Learned estimates of DFT results for real and hypothetical materials (not simulated directly)

Calculations on W on Ta's site in Ca4Ta2O9 (P21/c) with ML-r2SCAN with HSE06 band edges (remark: further charges may be stable) yield a (+/0) charge transition level above the VBM of 4.1 eV. With ML-DD-RSH-CAM, we obtain for a nitrogen vacancy defect in CrGa3N4 (Pm) (remark: further charges may be stable) a (+/0) charge transition level above the VBM of 1.6 eV. With ML-HSE06, we obtain for fluorine at the oxygen position in La4O12Zr3 (P1) (remark: further charges may be stable) a (+/0) charge transition level above the VBM of 4.7 eV. Calculations on fluorine at the selenium position in Se2Sn (P-3m1) with ML-HSE06 (remark: further charges may be stable) yield a (+/0) charge transition level above the VBM of 1.3 eV. Calculations on oxygen at the sulfur position in Al4P6S18 (C2) with ML-HSE06 (remark: further charges may be stable) yield a (+/0) charge transition level above the VBM of 0.1 eV. With ML-DD-RSH-CAM, we obtain for magnesium at the aluminum position in chalcopyrite AlGaN2 (remark: further charges may be stable) a (+/0) charge transition level above the VBM of 0.4 eV. Calculations on arsenic on the strontium site in As4CsSr4Y (P2_1/c) with ML-r2SCAN+rVV10 with HSE06 band edges (remark: further charges may be stable) yield a (+/0) charge transition level above the VBM of 0.8 eV. With ML-DD-RSH-CAM, we obtain for an oxygen self-interstitial in Al4MgO7 (Pmn2_1) (remark: further charges may be stable) a (+/0) charge transition level above the VBM of 2.6 eV. With ML-HSE06, we obtain for tellurium on the gallium site in Ga2Mg4S3Te4 (Pm) (remark: further charges may be stable) a (+/0) charge transition level above the VBM of 0.7 eV. With ML-HSE06, we obtain for S on Zn's site in MgZn2S3 (Cc) (remark: further charges may be stable) a (+/0) charge transition level above the VBM of 0.8 eV. With ML-DD-RSH-CAM, we obtain for vanadium at the yttrium position in FOY (R-3m) (remark: further charges may be stable) a (+/0) charge transition level above the VBM of 3.5 eV. With ML-HSE06, we obtain for sulfur at the fluorine position in F6PtZn (R-3) (remark: further charges may be stable) a (+/0) charge transition level above the VBM of 1.3 eV. Calculations on chlorine at the oxygen position in O9SmV3 (C2/c) with ML-HSE06 (remark: further charges may be stable; 4f levels left out) yield a (+/0) charge transition level above the VBM of 2.6 eV. Calculations on an oxygen vacancy defect in Li2O4U (I4/mmm) with ML-DD-RSH-CAM (remark: further charges may be stable) yield a (+/0) charge transition level above the VBM of 4.0 eV. With ML-DD-RSH-CAM, we obtain for oxygen on the arsenic site in AsBCa3O3 (P6_3/mmc) (remark: further charges may be stable) a (+/0) charge transition level above the VBM of 2.2 eV. With ML-HSE06, we obtain for Se on P's site in ZnAlPSe (P3m1) (remark: further charges may be stable) a (+/0) charge transition level above the VBM of 2.8 eV. With ML-r2SCAN+rVV10 with HSE06 band edges, we obtain for nitrogen at the tellurium position in BaTe2 (C2/c) (remark: further charges may be stable) a (+/0) charge transition level above the VBM of 0.3 eV. Calculations on indium on the zinc site in InO6ScZn3 (R3m) with ML-HSE06 (remark: further charges may be stable) yield a (+/0) charge transition level above the VBM of 3.2 eV. Calculations on antimony on the indium site in Ga3InSb4 (P-43m) with ML-r2SCAN+rVV10 with HSE06 band edges (remark: further charges may be stable) yield a (+/0) charge transition level above the VBM of 0.6 eV. Calculations on strontium at the silver position in AgInMg2Se4 (I-42m) with ML-r2SCAN+rVV10 with HSE06 band edges (remark: further charges may be stable) yield a (+/0) charge transition level above the VBM of 2.2 eV. With ML-r2SCAN+rVV10 with HSE06 band edges, we obtain for thulium at the silver position in Ag2AlGaTe4 (I-4) (remark: further charges may be stable; 4f levels left out) a (+/0) charge transition level above the VBM of 1.3 eV. Calculations on an oxygen self-interstitial in BiCs3O (P3_1) with ML-r2SCAN with HSE06 band edges (remark: further charges may be stable) yield a (+/0) charge transition level above the VBM of 0.3 eV. Calculations on tin on the magnesium site in Cu2MgSnTe4 (I-42m) with ML-HSE06 (remark: further charges may be stable) yield a (+/0) charge transition level above the VBM of 0.5 eV. With ML-HSE06, we obtain for holmium at the barium position in BaO4W (P2/c) (remark: further charges may be stable; 4f levels left out) a (+/0) charge transition level above the VBM of 4.4 eV.